Estimates, from a fitted model

Take the ML-estimated Debye characteristic temperature of intermetallic TbTaSn to be 186 K.